Estimated by a model fitted to DFT

We ran surrogate HSE06 on the first-neighbour pair formed by one Fe atom in an interstitial position and an interstitial H atom in HfO2 in Pca21 and found that its binding energy associated with Fe_i(+3) + H_i(+1) → Fe_i–H_i(+4) is -0.44 eV. When a pair made of a native C interstitial and vanadium in an interstitial position in cubic diamond (carbon) is calculated with ML-predicted HSE06 (remark: shallow levels aren't counted), the acceptor level (1-/0) above Ev is 4.28 eV. We ran estimated HSE06 on Ca on Ga's site next to P on O's site in β-Ga2O3 in C2/m and found that its pair binding energy at total charge +4 is 2.36 eV. When substitutional Ti on the Zr sublattice diffusing with a Zr vacancy carrying total charge -4 in ZrO2 in P42/nmc (tetragonal) is calculated with ML-HSE06, the rate-limiting migration barrier is 2.98 eV. When substitutional Au on the Ge site immediately neighbouring Mg substituting for Ge in diamond-cubic Ge in Fd-3m is calculated with estimated HSE06, the neutral binding energy is 1.22 eV. We ran surrogate r2SCAN on interstitial Ru carrying total charge +4 in CdTe in F-43m (zinc-blende) and found that its long-range migration barrier is 1.21 eV. We ran estimated HSE06 on a titanium atom occupying a silicon site paired with interstitial nickel in zinc-blende SiC and found that its pair binding energy for a Fermi level at the valence band's top is 0.33 eV. When Nb migration by the vacancy mechanism in YOF in R-3m (rhombohedral, on Y's site, paired with a vacancy of Y, charge -1) is calculated with ML-estimated r2SCAN, the diffusion barrier is 3.43 eV. When Sc on the Zr site next to substitutional W on the Zr sublattice in ZrSiO4 in I41/amd is calculated with ML-predicted HSE06 (remark: shallow levels aren't counted), the transition level above valence band (+1/0) is 3.32 eV. When substitutional Sn on the Si site next to S substituting for N in beta-Si3N4 in P63/m is calculated with estimated HSE06 (remark: shallow levels aren't counted), the transition level above valence band (+1/-1) is 3.15 eV. We ran ML-estimated r2SCAN on I(O) diffusing via V(O) in the +1 charge state in TiO2 in I41/amd (anatase) and found that its migration barrier is 2.88 eV. We ran ML-estimated HSE06 on the Te_O substitutional defect directly beside one Ti atom in place of a host Al atom in theta-Al2O3 in C2/m and found that its defect-pair binding energy for Te_O(0) + Ti_Al(-1) → Te_O–Ti_Al(-1) is 0.74 eV. When a nearest-neighbor pair of a Mn atom at an interstitial site and Zn at a Si site in diamond cubic Si is calculated with surrogate HSE06, the energy lowering upon pairing, Zn_Si(-1) + Mn_i(+1) → Zn_Si–Mn_i(0) is 2.01 eV. We ran ML-predicted r2SCAN on substitutional Si on the Zn sublattice diffusing with a Zn vacancy with charge 0 in ZnS in F-43m (zinc-blende) and found that its migration barrier is 2.14 eV. We ran ML-estimated HSE06 on Hf on Si's site next to interstitial Co in orthorhombic Si2N2O (remark: shallow levels aren't counted) and found that its E(-1/-3) − E_VBM is 6.52 eV. We ran ML-estimated HSE06 on Sr substituting for La beside In in place of one La atom in hexagonal La2O3 in P-3m1 (remark: shallow levels aren't counted) and found that its thermodynamic 0/-1 level above the valence band is 0.71 eV.